Surrogate-model predictions

## rhombohedral LaCuO3(11-20)/cubic LiZn(110) junction
ML-r2SCAN+rVV10 results
work per unit area to separate the interface into two free surfaces: 3.61 J/m^2

## hexagonal MoP(0001)/cubic Pd3Sn(111) junction
ML-r2SCAN+rVV10 results
work per unit area to separate the interface into two free surfaces: 3.9 J/m^2